Estimated by a model fitted to DFT

crystal  functional  remark  work of separation (WoS) [J/m^2]
Cu3Au(111) on TiSi2(010) (C49 structure)  surrogate r2SCAN+rVV10  this method has passed no lab check, and failed one on pairs that react  2.9